Surrogate-model predictions

Task: estimate the estimated HSE06 result for Mn_Hf-Sc_Hf in HfO₂ in Pca2₁, no. 29 (remark: shallow levels aren't counted).
Answer: charge-state transition level (−/2−) under the CBM 3.77 eV